Estimates, from a fitted model

Columns: ML-estimated Debye temperature θ_D [K]; ML-estimated thermal conductivity k [W/(m K)]
HoCu9.36Ga2.64 | 319, 38.8
Pd0.08Rh0.92 (Fm-3m) | 452, 103
BaYbSmSe4 | 205, 1.05
GdPPd (P-62m) | 275, 7.2
Ge2Pt2Tm | 192, 14.9
ZrAs1.58Se0.156O0.234 | 355, 3.25
LaAgAu0.25As2 (I4/mmm) | 264, 2.87
Ni7Ce3 | 230, 5.3
BaCuAs2O7 | 324, 2.22
FeInSSeO | 226, 1.98
AgSn | 187, 55
YCu1.2Ir0.8Zn3 | 306, 23.3
Zr7Mn4 | 298, 5.9
Mg3Bi1.98Te0.02 | 172, 1.24
Sr2OsH6 | 347, 2.90
Fe2.41Al0.3492Ga0.0108O4 | 592, 7.6